Neural-network predictions for possibly hypothetical materials (not first-principles results)

Calculations on potassium nitride (K$_4$N$_{23}$) (No. 223) with ML-DFT-r2SCAN yield a plasma frequency ω$_p$ of 0.73 eV.
With ML-r²SCAN+rVV10, we obtain for potassium neptunium uranium telluride (K$_3$NpU$_2$Te$_6$) (No. 12) an E$_{form}$ of -1.34 eV atom⁻¹.
With ML-DFT-r2SCAN, we obtain for vanadium chromium arsenide (V$_2$CrAs$_4$) (No. 12) a shear modulus G of 69 GPa.
With ML-HSE06 + spin-orbit coupling, we obtain for the In$_{0.1875}$Ga$_{0.8125}$N/In$_{0.3125}$Al$_{0.4375}$Ga$_{0.25}$N heterojunction grown on In$_{0.375}$Al$_{0.625}$N(10$\bar{1}$0) (remark: this method failed a lab check) a VBM of In$_{0.1875}$Ga$_{0.8125}$N relative to In$_{0.3125}$Al$_{0.4375}$Ga$_{0.25}$N of 0.14 eV.
Calculations on Sr$_3$LaTi$_2$S$_2$O$_{12}$ (No. 1) with ML-r²SCAN+U (remark: without LO-TO splitting) yield a highest Γ-point phonon frequency of 925 cm^-1.
With ML-r²SCAN+U, we obtain for silver bismuth palladium oxide (Ag$_3$BiPd$_3$O$_8$) (No. 12) an E$_{form}$ of -0.56 eV atom⁻¹.
With ML-DFT-r2SCAN, we obtain for a-B-Si-K-O (cation ratio B:Si:K = 56:24:20) (remark: a learned potential made the glass) a static dielectric constant of 4.91.
With ML-r²SCAN on a learned potential's paths, we obtain for O vacancy hopping in lanthanum yttrium oxide (La$_3$YO$_6$) (No. 148) (ion charge: -2, path: the easiest) a diffusion barrier of 0.77 eV.
With ML-r²SCAN+rVV10, we obtain for Al$_5$Sb$_4$P (No. 9) a shear modulus G of 35.1 GPa.
With ML-r²SCAN+rVV10, we obtain for the W(110)/single-layer Bi$_2$Te$_3$ contact a work of adhesion W$_{adh}$ for rigid separation of 3.25 J/m2.
With ML-r²SCAN+rVV10, we obtain for La7BiAs2N2 (I4/mmm) a bulk modulus K of 73 GPa.
Calculations on intermetallic Zn$_2$Al(01$\bar{1}$1) surface (No. 164) with an ML model of the study of adsorption in HSE06+D4 (starting from r²SCAN's structures) yield an energy of adsorption of CO from the D4-corrected HSE06 hybrid functional of -0.48 eV.